# Predictions of a model fitted to DFT for real and hypothetical materials (not first-principles results)

Fm-3m TiN(100) on Fmmm Rb2P3(111) by ML-r²SCAN+rVV10 with HSE06 band edges (remark: this method failed a lab check) → electron barrier 0.50 eV
tetragonal NbPd3(112) deposited on rhombohedral InF3(0001) by ML-r²SCAN+rVV10 with HSE06 band edges (remark: this method failed a lab check) → electron barrier 0.78 eV
tetragonal ZrH2(101) deposited on monoclinic La2Si2O7(001) by ML-r²SCAN+rVV10 with HSE06 band edges (remark: this method failed a lab check) → electron barrier 2.53 eV
hexagonal LaCu2(10-11) deposited on B1 MgO(100) by ML-r²SCAN+rVV10 with HSE06 band edges (remark: this method failed a lab check) → electron barrier 2.55 eV
hexagonal La(0001) deposited on rhombohedral B6P(0001) by ML-r²SCAN+rVV10 with HSE06 band edges (remark: this method failed a lab check) → electron barrier 0.99 eV
Fe2P-type Pd2Si(10-10) deposited on β-BiF3(101) by ML-r²SCAN+rVV10 with HSE06 band edges (remark: this method failed a lab check) → electron barrier 1.56 eV
Fm-3m Au(111) on Pnma SrCaSi(001) by ML-r²SCAN+rVV10 with HSE06 band edges (remark: this method failed a lab check) → electron barrier 0.60 eV
cubic AcH2(111) deposited on cubic CdTe(110) by ML-r²SCAN+rVV10 with HSE06 band edges (remark: this method failed a lab check) → electron barrier -0.05 eV
face-centered cubic Rh(111) deposited on tetragonal LaCuOSe(100) by ML-r²SCAN+rVV10 with HSE06 band edges (remark: this method failed a lab check) → electron barrier 1.75 eV
monoclinic Nb2Se3(10-1) deposited on tetragonal AgGaSe2(110), coincidence cell 2 by ML-r²SCAN+rVV10 with HSE06 band edges (remark: this method failed a lab check) → electron barrier 0.43 eV
cubic Nb3Sn(110) deposited on cubic SrSe(100) by ML-r²SCAN+rVV10 with HSE06 band edges (remark: this method failed a lab check) → electron barrier 0.37 eV
monoclinic TiO(20-1) deposited on cubic perovskite KTaO3(110) by ML-r²SCAN+rVV10 with HSE06 band edges (remark: this method failed a lab check) → electron barrier -0.29 eV